Within ML-r²SCAN shifted to the HSE06 gap, KCuBr2F in #140 is found to have an ideal solar cell efficiency for a 0.5 μm thick absorber with direct absorption only of 13.2 %. Mg2TaO4 in #55 was studied in ML-r²SCAN shifted to the HSE06 gap, where its ideal solar cell efficiency for a 0.5 μm thick absorber with direct absorption only equals 17.4 %. Within ML-r²SCAN+rVV10 shifted to the HSE06 gap, Ca2PbGeTe4 in #6 is found to have an ideal solar cell efficiency for a 0.5 μm thick absorber with direct absorption only of 29.7 %. Sr3Gd3GaAg4Te7S4 in #3 was studied in ML-r²SCAN+rVV10 shifted to the HSE06 gap, where its ideal solar cell efficiency for a 0.5 μm thick absorber with direct absorption only equals 21.3 %. Within ML-r²SCAN+rVV10 shifted to the HSE06 gap, Zr9H15N3O6Se in #2 is found to have an ideal solar cell efficiency for a 0.5 μm thick absorber with direct absorption only of 11.2 %. Within ML-r²SCAN+U shifted to the HSE06 gap, PaV3O10 in #2 is found to have an ideal solar cell efficiency for a 0.5 μm thick absorber with direct absorption only of 1.9 %. SrBiS2F in #129 was studied in ML-r²SCAN+rVV10 shifted to the HSE06 gap, where its ideal solar cell efficiency for a 0.5 μm thick absorber with direct absorption only equals 30.8 %. Within ML-r²SCAN+U shifted to the HSE06 gap, Fr2PuCl6 in #164 is found to have an ideal solar cell efficiency for a 0.5 μm thick absorber with direct absorption only of 2.6 %. Bi2GeS5 in #36 was studied in ML-r²SCAN+rVV10 shifted to the HSE06 gap, where its ideal solar cell efficiency for a 0.5 μm thick absorber with direct absorption only equals 12.8 %. NaSr3Gd3Ag2Se6S3 in Cmcm was studied in ML-r²SCAN+rVV10 shifted to the HSE06 gap, where its ideal solar cell efficiency for a 0.5 μm thick absorber with direct absorption only equals 9.5 %. BaLaSe2F in #129 was studied in ML-r²SCAN+rVV10 shifted to the HSE06 gap, where its ideal solar cell efficiency for a 0.5 μm thick absorber with direct absorption only equals 11.2 %. Within ML-r²SCAN+rVV10 shifted to the HSE06 gap, NbTc3I8Br8 in #2 is found to have an ideal solar cell efficiency for a 0.5 μm thick absorber with direct absorption only of 29.0 %. Within ML-r²SCAN shifted to the HSE06 gap, mercury(II) tellurite (HgTeO3) in #11 is found to have an ideal solar cell efficiency for a 0.5 μm thick absorber with direct absorption only of 0.9 %. Within ML-r²SCAN+rVV10 shifted to the HSE06 gap, Ba3SnTe5 in #140 is found to have an ideal solar cell efficiency for a 0.5 μm thick absorber with direct absorption only of 21.9 %. Cs2LaCeTe4 in #10 was studied in ML-r²SCAN+rVV10 shifted to the HSE06 gap, where its ideal solar cell efficiency for a 0.5 μm thick absorber with direct absorption only equals 3.7 %. Zr2ZnNi2Bi4O12 in #2 was studied in ML-r²SCAN+U shifted to the HSE06 gap, where its ideal solar cell efficiency for a 0.5 μm thick absorber with direct absorption only equals 13.5 %.